At the ML-r²SCAN level, BaPd4Ge4 [I4/m] shows a characteristic Debye temperature Θ of 230 K.

At the ML-r²SCAN+rVV10 level, S6H8Cl2NaN4 [#2] shows a characteristic Debye temperature Θ of 262 K.

At the ML-r²SCAN+rVV10 level, LaScSe3 [Pnma] shows a characteristic Debye temperature Θ of 286 K.

At the ML-r²SCAN level, ThMoZnAs2 [#156] shows a characteristic Debye temperature Θ of 283 K.

At the ML-r²SCAN level, Sc3ZrAu4 [#166] shows a characteristic Debye temperature Θ of 216 K.

According to ML-r²SCAN, YMg4Ga8 [#139] has a characteristic Debye temperature Θ of 248 K.

At the ML-r²SCAN level, Sr2TiPt4Ga3 [#115] shows a characteristic Debye temperature Θ of 213 K.

At the ML-r²SCAN level, HgCo4Ga3 [I4/mmm] shows a characteristic Debye temperature Θ of 357 K.